## IrCu$_5$Zn$_6$ [No. 65]
ML-r²SCAN results
interband ε2 (1 eV): 42

## Sn$_4$As$_3$ [No. 12]
ML-r²SCAN results
interband ε2 (1 eV): 44

## Sr$_3$Mg$_8$Zn$_3$ [No. 71]
ML-r²SCAN results
interband ε2 (1 eV): 40

## Ca$_2$CuTi$_3$ [No. 69]
ML-r²SCAN results
interband ε2 (1 eV): 33

## CuMo7 [P2]
ML-r²SCAN results
interband ε2 (1 eV): 60

## ScMo$_2$AlC [No. 139]
ML-r²SCAN results
interband ε2 (1 eV): 32

## Mg$_2$In$_5$Bi [No. 55]
ML-r²SCAN results
interband ε2 (1 eV): 81

## CuSnMg$_2$ [No. 123]
ML-r²SCAN results
interband ε2 (1 eV): 26

## Cu$_2$MnIr$_4$P$_3$ [No. 115]
ML-r²SCAN results
interband ε2 (1 eV): 26

## SrMgPdSi$_2$ [No. 227]
ML-r²SCAN results
interband ε2 (1 eV): 15

## Sr$_{12}$AlCu$_3$PtRh$_3$ [No. 11]
ML-r²SCAN results
interband ε2 (1 eV): 26

## Bi2CuIrO8 [Cmmm]
ML-r²SCAN results
interband ε2 (1 eV): 11